Properties predicted by machine learning for real and hypothetical materials (not calculations)

compound  method  remark  estimated Tauc optical gap [eV]
a-Zn0.47W0.3Si0.23O1.83  ML-r2SCAN with HSE06's shift  a learned potential made the glass; this method failed a lab check  4.37
a-Y0.42B0.36Si0.22O1.61  ML-r2SCAN with HSE06's shift  a learned potential made the glass; this method failed a lab check  6.40